Output of a DFT surrogate for materials that may not exist.

1. Ca$_{3}$Sn$_{2}$P$_{4}$(10$\bar{2}$) surface (P2$_{1}$/c): ML-r²SCAN+rVV10 surface formation energy 0.77 J/m²